# A fitted model's guesses

ML-r2SCAN+rVV10 run on hexagonal MoC(11-20) on top of tetragonal SnO2(110), coincidence cell 2 (remark: this method failed a lab check) finished: work of separation = 2.17 J/m²
ML-r2SCAN, quasi-harmonic to first order run on Ca2Ru5SiB2 (P4/mbm) finished: mean linear thermal expansion at 300 K by r2SCAN = 9.0 10⁻⁶/K
ML-DFT (r2SCAN) run on tetragonal europium indium carbide Eu4In2C (I41/amd), (101) slab finished: work function = 2.52 eV
ML-r2SCAN+rVV10 run on amorphous Ta68Ti25Zr7 oxide (remark: a learned potential made the glass) finished: formation energy = -3.13 eV/atom
ML-HSE06 + SOC run on junction between In0.9375Al0.0625As0.5P0.5 and InxGa1−xP (x = 0.625) (substrate: GaAs(110)) (remark: this method failed a lab check) finished: hole barrier from the first layer into the second = 0.46 eV
ML-DFT (r2SCAN) run on PdInGe (F-43m) finished: predicted band gap = 0.00 eV
ML-HSE06 + SOC run on junction between In0.6875Al0.25Ga0.0625P and InAs (substrate: InP(110)) (remark: this method failed a lab check) finished: electron barrier from the first layer into the second = -0.61 eV
ML-HSE06 on a learned potential's paths run on monoclinic niobium thallium molybdenum sulfide NbTl3MoS7 (P21), Tl_i migration, ion charge: 1, path: the easiest finished: migration barrier = 0.24 eV
ML-hybrid DFT (HSE06) run on Ba2SrLa3Ag3Se9 (Pnma) finished: electronic permittivity = 6.46
ML-DFT (r2SCAN) run on BaSrScGaYO3 (P4/nmm), (001) surface finished: surface energy = 0.45 J/m2
ML-r2SCAN+rVV10 with HSE06 band edges run on trigonal MgAl2C2(0001) covered by hexagonal NiSb(0001) (remark: this method failed a lab check) finished: electron barrier = 1.63 eV
an ML model of a dielectric-dependent hybrid + SOC run on junction between β-Al1.25In0.25Ga0.5O3 and β-(AlxGa1−x)2O3 (x = 0.125) (substrate: β-Al0.25In0.5Ga1.25O3(−201)) (remark: this method failed a lab check) finished: hole barrier from the first layer into the second = -0.16 eV
ML-DFT (r2SCAN) run on Be2GeO4 (I-42m) finished: predicted band gap = 5.04 eV
ML-DFT (r2SCAN) run on tetragonal Zn-Rh-Nb compound Zn4RhNb3 (P4/mmm) finished: bulk modulus = 158 GPa
an ML model of a learned potential run on amorphous Sb83Ta17 oxide finished: density = 4.86 g/cm³
ML-r2SCAN+rVV10 run on Bi (R-3m), dilute Ti solute finished: heat of solution from its element = 1.36 eV